{"compound": "interface between a-Lu2O3 and GaSb", "method": "ML-r2SCAN with hybrid band edges", "remark": "a learned potential made the glass; this method failed a lab check", "conduction band offset (Lu2O3 relative to GaSb) [eV]": 2.1}
{"compound": "amorphous Sc0.6Zr0.4O1.7 on monolayer WSe2", "method": "ML-r2SCAN with hybrid band edges", "remark": "a learned potential made the glass; this method failed a lab check", "conduction band offset (Sc0.6Zr0.4O1.7 relative to WSe2) [eV]": 1.6}
{"compound": "amorphous Ga0.7Zr0.3O1.65 on GaN", "method": "ML-r2SCAN with hybrid band edges", "remark": "a learned potential made the glass; this method failed a lab check", "conduction band offset (Ga0.7Zr0.3O1.65 relative to GaN) [eV]": 0.9}
{"compound": "interface between a-Ti0.9Ba0.1O1.63N0.18 and monolayer WS2", "method": "ML-r2SCAN with hybrid band edges", "remark": "a learned potential made the glass; this method failed a lab check", "conduction band offset (Ti0.9Ba0.1O1.63N0.18 relative to WS2) [eV]": 0.5}
{"compound": "interface between a-Er0.7Nb0.3O1.8 and monolayer MoS2", "method": "ML-r2SCAN with hybrid band edges", "remark": "a learned potential made the glass; this method failed a lab check; 4f levels left out", "conduction band offset (Er0.7Nb0.3O1.8 relative to MoS2) [eV]": 2.4}
{"compound": "amorphous Al2Ba2O5 on monolayer WS2", "method": "ML-r2SCAN with hybrid band edges", "remark": "a learned potential made the glass; this method failed a lab check", "conduction band offset (Al2Ba2O5 relative to WS2) [eV]": 3.2}
{"compound": "amorphous Hf0.6Nb0.4O2.2 on SiGe", "method": "ML-r2SCAN with hybrid band edges", "remark": "a learned potential made the glass; this method failed a lab check", "conduction band offset (Hf0.6Nb0.4O2.2 relative to SiGe) [eV]": 1.0}
{"compound": "amorphous ZrO2 on InAlAs2", "method": "ML-r2SCAN with hybrid band edges", "remark": "a learned potential made the glass; this method failed a lab check", "conduction band offset (ZrO2 relative to InAlAs2) [eV]": 1.3}
{"compound": "interface between a-Al0.7Zr0.3ON0.43 and InGaAs2", "method": "ML-r2SCAN with hybrid band edges", "remark": "a learned potential made the glass; this method failed a lab check", "conduction band offset (Al0.7Zr0.3O1N0.43 relative to InGaAs2) [eV]": 2.3}
{"compound": "amorphous Ta0.7In0.3O2.2 on monolayer WS2", "method": "ML-r2SCAN with hybrid band edges", "remark": "a learned potential made the glass; this method failed a lab check", "conduction band offset (Ta0.7In0.3O2.2 relative to WS2) [eV]": 0.7}
{"compound": "amorphous Ti0.7La0.3O1.85 on 4H-SiC", "method": "ML-r2SCAN with hybrid band edges", "remark": "a learned potential made the glass; this method failed a lab check", "conduction band offset (Ti0.7La0.3O1.85 relative to 4H-SiC) [eV]": -0.3}
{"compound": "interface between a-Zr0.6Al0.4O1.8 and InGaAs2", "method": "ML-r2SCAN with hybrid band edges", "remark": "a learned potential made the glass; this method failed a lab check", "conduction band offset (Zr0.6Al0.4O1.8 relative to InGaAs2) [eV]": 2.7}
{"compound": "amorphous Ta1O2.14N0.24 on monolayer WSe2", "method": "ML-r2SCAN with hybrid band edges", "remark": "a learned potential made the glass; this method failed a lab check", "conduction band offset (Ta1O2.14N0.24 relative to WSe2) [eV]": 0.1}
{"compound": "interface between a-Ga0.6Hf0.4O1.7 and InGaP2", "method": "ML-r2SCAN with hybrid band edges", "remark": "a learned potential made the glass; this method failed a lab check", "conduction band offset (Ga0.6Hf0.4O1.7 relative to InGaP2) [eV]": 0.9}
{"compound": "amorphous In0.9Si0.1O1.13N0.28 on GaN", "method": "ML-r2SCAN with hybrid band edges", "remark": "a learned potential made the glass; this method failed a lab check", "conduction band offset (In0.9Si0.1O1.13N0.28 relative to GaN) [eV]": -1.3}
{"compound": "interface between a-GaNdO3 and InAlAs2", "method": "ML-r2SCAN with hybrid band edges", "remark": "a learned potential made the glass; this method failed a lab check; 4f levels left out", "conduction band offset (GaNdO3 relative to InAlAs2) [eV]": 1.1}
{"compound": "amorphous Ta0.6Y0.4O2.1 on monolayer WSe2", "method": "ML-r2SCAN with hybrid band edges", "remark": "a learned potential made the glass; this method failed a lab check", "conduction band offset (Ta0.6Y0.4O2.1 relative to WSe2) [eV]": 1.1}
{"compound": "interface between a-Nb0.7Ga0.3O2.2 and SiGe3", "method": "ML-r2SCAN with hybrid band edges", "remark": "a learned potential made the glass; this method failed a lab check", "conduction band offset (Nb0.7Ga0.3O2.2 relative to SiGe3) [eV]": 0.9}
{"compound": "interface between a-Nb0.7Ti0.3O2.35 and Ge7Sn", "method": "ML-r2SCAN with hybrid band edges", "remark": "a learned potential made the glass; this method failed a lab check", "conduction band offset (Nb0.7Ti0.3O2.35 relative to Ge7Sn) [eV]": 1.4}
{"compound": "interface between a-HfO1.22N0.52 and GaAs", "method": "ML-r2SCAN with hybrid band edges", "remark": "a learned potential made the glass; this method failed a lab check", "conduction band offset (Hf1O1.22N0.52 relative to GaAs) [eV]": 1.4}
{"compound": "interface between a-La0.7Hf0.3O1.65 and InGaAs2", "method": "ML-r2SCAN with hybrid band edges", "remark": "a learned potential made the glass; this method failed a lab check", "conduction band offset (La0.7Hf0.3O1.65 relative to InGaAs2) [eV]": 2.9}
{"compound": "interface between a-Be0.9Ta0.1O1.15 and monolayer WSe2", "method": "ML-r2SCAN with hybrid band edges", "remark": "a learned potential made the glass; this method failed a lab check", "conduction band offset (Be0.9Ta0.1O1.15 relative to WSe2) [eV]": 2.4}
{"compound": "amorphous Si0.9Er0.1O1.67N0.19 on 4H-SiC", "method": "ML-r2SCAN with hybrid band edges", "remark": "a learned potential made the glass; this method failed a lab check; 4f levels left out", "conduction band offset (Si0.9Er0.1O1.67N0.19 relative to 4H-SiC) [eV]": 2.6}
{"compound": "interface between a-NbYO4 and GaN", "method": "ML-r2SCAN with hybrid band edges", "remark": "a learned potential made the glass; this method failed a lab check", "conduction band offset (NbYO4 relative to GaN) [eV]": 1.1}